Approximate values from a learned model for materials that may not exist (not simulated directly):

B$_{3}$La$_{2}$NbTi$_{2}$W (space group Pmma, no. 51); ML-r2SCAN; formation energy -0.33 eV per atom